Estimates, from a fitted model

compound | ML-estimated static dielectric constant
SiPdO4, 6.5
PrInAg3AsO6, 13.8
Sb0.6Tm0.4AsO4, 11.4
SiTiPbO6, 23.8
Cr0.04Ga0.96Sb, 16.2
Ti2La2GeO9, 31.8
F, 2.82
Sn2Cr4V2O21, 9.0
SnCl4, 4.53
Ba2MnS4, 13.6
HfNiF6, 5.5
EuGe2O2N2, 10.2
Bi2CaO6Sn, 38.5
NbEuGeO6, 19.7
Mo2H7Ga6BrSe9, 8.5
ZrBa4P4, 17.0